ML-r²SCAN+rVV10 predicts that melt-quenched amorphous (Y2O3)0.508(SiO2)0.387(La2O3)0.105 (remark: a learned potential made the glass) has a Young's modulus of elasticity of 99 GPa.
ML-r²SCAN+rVV10 gives amorphous Te14Se86 (remark: a learned potential made the glass) a Young's modulus of elasticity of 12.9 GPa.
ML-r2SCAN gives a-Fe59La22Zr12Ga7 (remark: a learned potential made the glass; the modulus is about 15% above a fully relaxed glass's) a Young's modulus of elasticity of 60 GPa.
ML-r²SCAN+rVV10 gives melt-quenched amorphous (WO3)0.85(MgO)0.15 (remark: a learned potential made the glass) a Young's modulus of elasticity of 40.2 GPa.
ML-r²SCAN+rVV10 gives melt-quenched amorphous (TeO2)0.663(Ta2O5)0.143(SiO2)0.194 (remark: a learned potential made the glass) a Young's modulus of elasticity of 58 GPa.
ML-r²SCAN+rVV10 gives melt-quenched amorphous (HfO2)0.56(SiO2)0.33(ZrO2)0.11 (remark: a learned potential made the glass) a Young's modulus of elasticity of 112 GPa.
ML-r²SCAN+rVV10 predicts that melt-quenched amorphous (ZnO)0.667(Ga2O3)0.153(In2O3)0.133(Al2O3)0.047 (remark: a learned potential made the glass) has a Young's modulus of elasticity of 100 GPa.
ML-r²SCAN+rVV10 gives melt-quenched amorphous Ga15Zr14As8Se63 (remark: a learned potential made the glass) a Young's modulus of elasticity of 29.2 GPa.
ML-r²SCAN+rVV10 gives melt-quenched amorphous (In2O3)0.667(ZnO)0.333 (remark: a learned potential made the glass) a Young's modulus of elasticity of 107 GPa.
ML-r²SCAN+rVV10 gives melt-quenched amorphous Hf0.8Al0.16Sr0.04O0.882N0.665 (remark: a learned potential made the glass) a Young's modulus of elasticity of 158 GPa.
ML-r²SCAN+rVV10 predicts that melt-quenched amorphous Nb37Si37H26 (2.415 g/cc) (remark: a learned potential made the glass) has a Young's modulus of elasticity of 168 GPa.
ML-r²SCAN+rVV10 predicts that melt-quenched amorphous B66C34 (2.006 g/cc) (remark: a learned potential made the glass) has a Young's modulus of elasticity of 227 GPa.
ML-r²SCAN+rVV10 gives melt-quenched amorphous Ni86B8Se6 (2.067 g/cc) (remark: a learned potential made the glass) a Young's modulus of elasticity of 121 GPa.
ML-r2SCAN predicts that a-Ni33Co29B38 (remark: a learned potential made the glass; the modulus is about 15% above a fully relaxed glass's) has a Young's modulus of elasticity of 185 GPa.
ML-r²SCAN+rVV10 predicts that melt-quenched amorphous (SnO2)0.51(ZnO)0.49 (remark: a learned potential made the glass) has a Young's modulus of elasticity of 116 GPa.
ML-r²SCAN+rVV10 predicts that amorphous Al83Hf9Sc8 oxide (remark: a learned potential made the glass) has a Young's modulus of elasticity of 157 GPa.
ML-r2SCAN gives amorphous Fe53B26Cr21 (remark: a learned potential made the glass; the modulus is about 15% above a fully relaxed glass's) a Young's modulus of elasticity of 181 GPa.
ML-r²SCAN+rVV10 gives amorphous germanium boron zirconium oxide (Ge0.4B0.36Zr0.24O1.82) (remark: a learned potential made the glass) a Young's modulus of elasticity of 60 GPa.
ML-r²SCAN+rVV10 gives melt-quenched amorphous (ZrO2)0.75(SiO2)0.17(HfO2)0.08 (remark: a learned potential made the glass) a Young's modulus of elasticity of 127 GPa.
ML-r²SCAN+rVV10 predicts that melt-quenched amorphous Ga0.5Y0.31Ti0.19O1.007N0.392 (remark: a learned potential made the glass) has a Young's modulus of elasticity of 118 GPa.
ML-r²SCAN+rVV10 gives melt-quenched amorphous (HfO2)0.339(In2O3)0.17(SnO2)0.304(WO3)0.187 (remark: a learned potential made the glass) a Young's modulus of elasticity of 108 GPa.
ML-r²SCAN+rVV10 gives amorphous As24P7Se69 (remark: a learned potential made the glass) a Young's modulus of elasticity of 14.2 GPa.
ML-r²SCAN+rVV10 gives melt-quenched amorphous (In2O3)0.43(Y2O3)0.37(Ga2O3)0.2 (remark: a learned potential made the glass) a Young's modulus of elasticity of 109 GPa.
ML-r²SCAN+rVV10 gives melt-quenched amorphous Y0.52Al0.33Sr0.15O0.364N0.707 (remark: a learned potential made the glass) a Young's modulus of elasticity of 107 GPa.